Surrogate-model predictions

crystal  theory  remark  result
LiPd (10-10)/RbNdS2 (10-11) interface  ML-estimated r²SCAN+rVV10  this method failed a lab check: work of separation  work per unit area to separate the interface into two free surfaces 0.91 J/m2
Fm-3m Co2MnSi(111) on I4/mmm MoSi2(110)  ML-estimated r²SCAN+rVV10  -  work per unit area to separate the interface into two free surfaces 4.02 J/m2
SrRuO3 (100)/Ba3V2O8 (01-12) interface  ML-estimated r²SCAN+rVV10  this method failed a lab check: work of separation  work per unit area to separate the interface into two free surfaces 1.27 J/m2
Pbcn Rh2S3(010) on Pm-3m CsBr(110)  ML-estimated r²SCAN+rVV10  -  work per unit area to separate the interface into two free surfaces 0.4 J/m2
Im-3m Nb(110) on I41/amd Mo2N(100)  ML-estimated r²SCAN+rVV10  -  work per unit area to separate the interface into two free surfaces 4.35 J/m2
P212121 BaSiO3(001) on R-3m NaTmS2(10-14)  ML-estimated r²SCAN+rVV10  -  work per unit area to separate the interface into two free surfaces 0.67 J/m2
Sn (101)/Cs (110) interface  ML-estimated r²SCAN+rVV10  -  work per unit area to separate the interface into two free surfaces 0.79 J/m2
SrHCl (001)/Ba5Sb4 (100) interface  ML-estimated r²SCAN+rVV10  -  work per unit area to separate the interface into two free surfaces 0.31 J/m2
WS2 (0001)/LaSF (001) interface  ML-estimated r²SCAN+rVV10  -  work per unit area to separate the interface into two free surfaces 0.29 J/m2
YCu5 (10-10)/Ca3BN3 (110) interface  ML-estimated r²SCAN+rVV10  this method failed a lab check: work of separation  work per unit area to separate the interface into two free surfaces 1.79 J/m2
As (0001)/CaO (100) interface  ML-estimated r²SCAN+rVV10  this method failed a lab check: work of separation  work per unit area to separate the interface into two free surfaces 0.46 J/m2
Ba2In2O5 (100)/CdZnTe2 (100) [zincblende (110)] interface  ML-estimated r²SCAN+rVV10  -  work per unit area to separate the interface into two free surfaces 1.23 J/m2
Fm-3m TaC(100) on P6/mmm TaB2(0001)  ML-estimated r²SCAN+rVV10  -  work per unit area to separate the interface into two free surfaces 3.96 J/m2
Nb (111)/HfS2 (0001) interface  ML-estimated r²SCAN+rVV10  this method failed a lab check: work of separation  work per unit area to separate the interface into two free surfaces 2.04 J/m2
LaPO4 (001) (monazite structure)/Bi (0001) interface  ML-estimated r²SCAN+rVV10  this method failed a lab check: a work of adhesion's change between two substrates  reversible work per unit area to separate the interface into two free surfaces 0.33 J/m2
Fm-3m Co(100) on Fm-3m ScSe(100)  ML-estimated r²SCAN+rVV10  -  work per unit area to separate the interface into two free surfaces 2.06 J/m2
CoB (001)/TaAs (101) interface  ML-estimated r²SCAN+rVV10  -  work per unit area to separate the interface into two free surfaces 3.51 J/m2
ZnGeP2 (101)/monoclinic Al2O3 (100) interface  ML-estimated r²SCAN+rVV10  -  work per unit area to separate the interface into two free surfaces 0.35 J/m2
Li2CN2 (101)/Cu2MgSiSe4 (010) interface  ML-estimated r²SCAN+rVV10  -  work per unit area to separate the interface into two free surfaces 0.3 J/m2
SnS (100)/tetragonal PbTiO3 (210) interface  ML-estimated r²SCAN+rVV10  -  work per unit area to separate the interface into two free surfaces 0.61 J/m2
WB2 (0001)/hexagonal MoTe2 (0001) interface  ML-estimated r²SCAN+rVV10  this method failed a lab check: work of separation  work per unit area to separate the interface into two free surfaces 1.8 J/m2
P63/mmc Sr(0001) on P63/mmc BN(0001)  ML-estimated r²SCAN+rVV10  this method failed a lab check: work of separation  work per unit area to separate the interface into two free surfaces 0.36 J/m2
Pa (101)/LiGa (100) interface  ML-estimated r²SCAN+rVV10  -  work per unit area to separate the interface into two free surfaces 2.73 J/m2
NdHg (111)/WSi2 (110) interface  ML-estimated r²SCAN+rVV10  -  work per unit area to separate the interface into two free surfaces 2.61 J/m2
Fe (100)/SnF3 (100) interface  ML-estimated r²SCAN+rVV10  this method failed a lab check: work of separation  work per unit area to separate the interface into two free surfaces 1.04 J/m2
P63/mcm Y5Si3(0001) on P-6m2 InSe(0001)  ML-estimated r²SCAN+rVV10  this method failed a lab check: work of separation  work per unit area to separate the interface into two free surfaces 2.16 J/m2
LaZn5 (0001)/RbF (100) interface  ML-estimated r²SCAN+rVV10  this method failed a lab check: work of separation  work per unit area to separate the interface into two free surfaces 0.61 J/m2
Na (110)/hexagonal MoTe2 (0001) interface  ML-estimated r²SCAN+rVV10  this method failed a lab check: work of separation  work per unit area to separate the interface into two free surfaces 0.58 J/m2
Pnma CoB(001) on Pmn21 AgCu2PS4(010)  ML-estimated r²SCAN+rVV10  this method failed a lab check: work of separation  work per unit area to separate the interface into two free surfaces 1.82 J/m2
Ti6O (0001)/InAs (110) interface  ML-estimated r²SCAN+rVV10  this method failed a lab check: work of separation  work per unit area to separate the interface into two free surfaces 2.49 J/m2
Cu2SiS3 (010)/SrZn2As2 (0001) interface  ML-estimated r²SCAN+rVV10  -  work per unit area to separate the interface into two free surfaces 0.63 J/m2
P21/c Co2Al9(101) on P-3m1 Ta2C(01-11)  ML-estimated r²SCAN+rVV10  -  work per unit area to separate the interface into two free surfaces 3.5 J/m2